Neural-network predictions for known or invented materials (not calculations).

## Fr₆Bi₂Mo₆O₂₅ (space group P4̄, No. 81), at 300 K
ML-r2SCAN+U results
median phonon scattering time for heat-carrying modes: 5 ps

## IrHf₇O₁₆ (space group Immm, No. 71), at 300 K
ML-r²SCAN results
median phonon scattering time for heat-carrying modes: 15 ps

## Sr₃ErRhO₆ (space group R3̄c, No. 167), at 300 K
ML-r²SCAN results
median phonon scattering time for heat-carrying modes: 9 ps

## Na₂ZnB₆O₁₁ (space group C2/c, No. 15), at 300 K
ML-r²SCAN results
median phonon scattering time for heat-carrying modes: 1.7 ps

## NaBaSb (space group P63/mmc), at 300 K
ML-r2SCAN+rVV10 results
median phonon scattering time for heat-carrying modes: 10 ps

## Cs₂PaAgMo₂O₆ (space group P1, No. 1), at 300 K
ML-r²SCAN results
median phonon scattering time for heat-carrying modes: 9 ps

## Y₇Sc₄AsN₁₂ (space group R3̄m, No. 166), at 300 K
ML-r²SCAN results
median phonon scattering time for heat-carrying modes: 4 ps

## SrZnCu4SnTe3Se3 (space group P-1), at 300 K
ML-r²SCAN results
median phonon scattering time for heat-carrying modes: 7 ps

## Li₂MgF₄ (space group Pnma, No. 62), at 300 K
ML-r²SCAN results
median phonon scattering time for heat-carrying modes: 2.1 ps

## Ag₂BeGeSe₄ (space group I4̄, No. 82), at 300 K
ML-r2SCAN+rVV10 results
median phonon scattering time for heat-carrying modes: 5 ps

## ordered Ba₀.₅Sr₀.₅TaNbO₆ (space group C222₁, No. 20), at 300 K
ML-r²SCAN results
median phonon scattering time for heat-carrying modes: 2.7 ps

## GdCuOTe (space group P4/nmm, No. 129), at 300 K
ML-r²SCAN results
median phonon scattering time for heat-carrying modes: 2.2 ps